Compound & Space group & Theory & Result \\
\hline
TiC(100) on SnO(001) & - & ML-r2SCAN+rVV10 & interface dipole 0.67 eV \\
intermetallic GdNi2Sn & Pmma, orthorhombic & ML-r²SCAN & size of the spin polarisation at Fermi level 2.0 % \\
intermetallic Ca2NiZn & P3m1, trigonal & ML-r²SCAN & volume 26.4 Å³ per atom \\
barium calcium platinum oxide (Ba2CaPtO6) & Fm-3m, cubic & ML-r²SCAN & density 6.78 g/cm³ \\